{"compound": "La3Zn4Ge4", "space_group": "Immm, #71", "method": "ML-DFT-r2SCAN", "smallest principal plasma frequency [eV]": 2.48}